Estimates for ideal, clean interfaces

We ran surrogate r2SCAN+rVV10 on MAX-phase V2GaC(0001) deposited on tetragonal Pd4Se(110) and found that its work of separation is 5.24 J/m².

When Cd(0001) deposited on NbC(110) is calculated with surrogate r2SCAN+rVV10 (remark: this method has passed no lab check, and failed one on pairs that react), the work of separation is 2.12 J/m².